Rb2AgBiCl6 in I4/m by ML-r2SCAN+rVV10 → shear modulus 9.0 GPa
Nb3IrB4 in Pmmm by ML-r²SCAN → shear modulus 164 GPa
orthorhombic NdHf8Ga5Fe2Co in Pmm2 by ML-PBEsol → shear modulus 59 GPa
orthorhombic K2Ni3(PO4)2(OH)2 in Pmn21 by ML-r2SCAN+U → shear modulus 42.4 GPa
monoclinic copper sulfide (CuS3) in P2/m by ML-r2SCAN+rVV10 → shear modulus 23.7 GPa
LaMnGe3 in P63/mmc by ML-r2SCAN+rVV10 → shear modulus 47.0 GPa
tetragonal intermetallic ScTl in P4/mmm by ML-r²SCAN → shear modulus 32.9 GPa
rhombohedral barium scandium iridium oxide (Ba3ScIrO6) in R-3c by ML-r²SCAN → shear modulus 56 GPa